Neural-network predictions for real and hypothetical materials.

ML-r²SCAN run on PbSbF7 (P2_1/c, #14) finished: effective mass of a hole (m*_h) = 2.69 m_0
ML-r2SCAN+U+rVV10 run on TlNiVCl6 (P6_3, #173) finished: effective mass of a hole (m*_h) = 4.0 m_0
ML-r2SCAN+U run on Ba2CaYCo8O14 (P1, #1) finished: effective mass of a hole (m*_h) = 9.8 m_0
ML-r2SCAN+rVV10 run on TcBr4 (C2/m) finished: effective mass of a hole (m*_h) = 4.1 m_0
ML-r2SCAN+rVV10 run on Cs2AcPbClO3 (C2, #5) finished: effective mass of a hole (m*_h) = 1.88 m_0
ML-r2SCAN+U run on VCu2SnSbO7 (P-31c, #163) finished: effective mass of a hole (m*_h) = 6.1 m_0
ML-r2SCAN+rVV10 run on Sr3Sc30AsN35 (Immm, #71) finished: effective mass of a hole (m*_h) = 0.92 m_0
ML-r²SCAN run on Ti2TcO6 (Pnnm, #58) finished: effective mass of a hole (m*_h) = 4.1 m_0
ML-r2SCAN+rVV10 run on InAsSe3 (P6_3mc, #186) finished: effective mass of a hole (m*_h) = 0.74 m_0
ML-r2SCAN+rVV10 run on NaMn2NpCl6 (C2/m, #12) finished: effective mass of a hole (m*_h) = 19.7 m_0
ML-r2SCAN+rVV10 run on KNaThBr6 (P-3) finished: effective mass of a hole (m*_h) = 8.3 m_0
ML-r2SCAN+rVV10 run on Pb5TeS4 (I4/m, #87) finished: effective mass of a hole (m*_h) = 0.175 m_0
ML-r²SCAN run on K3Hg2NpS6 (C2/m) finished: effective mass of a hole (m*_h) = 4.9 m_0
ML-r2SCAN+U run on TlMnCr2O8 (C2/m) finished: effective mass of a hole (m*_h) = 4.5 m_0
ML-r²SCAN run on SrSi2As2 (P2/m, #10) finished: effective mass of a hole (m*_h) = 0.38 m_0
ML-r²SCAN run on KRa2IO6 (R-3, #148) finished: effective mass of a hole (m*_h) = 4.2 m_0
ML-r2SCAN+rVV10 run on KBaNbSe4 (P21/m) finished: effective mass of a hole (m*_h) = 1.05 m_0
ML-r²SCAN run on SrPtTeO6 (P42nm) finished: effective mass of a hole (m*_h) = 5.2 m_0
ML-r2SCAN+rVV10 run on NdScI3 (C2/m, #12) finished: effective mass of a hole (m*_h) = 4.0 m_0
ML-r2SCAN+rVV10 run on Cs8In2O7 (P21/c) finished: effective mass of a hole (m*_h) = 13.7 m_0
ML-r²SCAN run on Ba2HgTeO6 (Fm-3m, #225) finished: effective mass of a hole (m*_h) = 1.16 m_0
ML-r²SCAN run on C6H9NO3 (Pca2_1, #29) finished: effective mass of a hole (m*_h) = 7.3 m_0
ML-r2SCAN+rVV10 run on C15H21Cl3 (R3, #146) finished: effective mass of a hole (m*_h) = 6.4 m_0
ML-r²SCAN run on Y2As4O9 (P-1, #2) finished: effective mass of a hole (m*_h) = 3.4 m_0